Surrogate-model predictions

With estimated r2SCAN+rVV10, we obtain for a tetragonal MgSiAs2(101)/P-AuBr(001) stack a separation work of 0.3 J/m2.

Calculations on a β-Ba2TiO4(001)/PbFCl-type NdSF(001) stack with estimated r2SCAN+rVV10 yield a separation work of 0.7 J/m2.

With estimated r2SCAN+rVV10, we obtain for Pnma Ni3B(001) on R-3m PtCoO2(0001) a separation work of 5.6 J/m2.

Calculations on a CsCl-type NdZn(100)/tetragonal ZnGa2S4(100) stack with estimated r2SCAN+rVV10 (remark: this method failed a lab check: work of separation) yield a separation work of 2.1 J/m2.

With estimated r2SCAN+rVV10, we obtain for a tetragonal Ta5Si3(110)/hexagonal SrAg5(11-21) stack a separation work of 2.6 J/m2.

With estimated r2SCAN+rVV10, we obtain for a cubic Li2Te(110)/hexagonal LiO(10-12) stack a separation work of 1.2 J/m2.

Calculations on a cubic LaMg2(100)/tetragonal CuAl2(211) stack with estimated r2SCAN+rVV10 yield a separation work of 2.2 J/m2.

With estimated r2SCAN+rVV10, we obtain for an orthorhombic Ir3Si4(100)/fcc Pd(110) stack a separation work of 4.7 J/m2.

With estimated r2SCAN+rVV10, we obtain for a monoclinic MgWO4(110)/cubic Lu2Ti2O7(100) stack a separation work of 1.1 J/m2.

Calculations on a trigonal La2O3(0001)/trigonal CaSb2O6(10-11) stack with estimated r2SCAN+rVV10 yield a separation work of 1.6 J/m2.

Calculations on a hexagonal SrAgP(0001)/trigonal SrZn2As2(0001) stack with estimated r2SCAN+rVV10 yield a separation work of 1.2 J/m2.

Calculations on a rhombohedral KErTe2(0001)/β-Ba2TiO4(001) stack with estimated r2SCAN+rVV10 yield a separation work of 0.8 J/m2.

Calculations on I4/mmm MoSi2(001) on Ibam Ba2ZnBi2(010) with estimated r2SCAN+rVV10 (remark: this method failed a lab check: work of separation) yield a separation work of 1.1 J/m2.

With estimated r2SCAN+rVV10, we obtain for a trigonal Ta2C(01-11)/monoclinic Co2Al9(101) stack a separation work of 3.6 J/m2.

With estimated r2SCAN+rVV10, we obtain for an AlB2-type YSi2(10-10)/cubic IrP3(100) stack (remark: this method failed a lab check: work of separation) a separation work of 2 J/m2.

Calculations on I4/mmm In(101) on I-42d CuGaTe2(103) with estimated r2SCAN+rVV10 (remark: this method failed a lab check: work of separation) yield a separation work of 0.8 J/m2.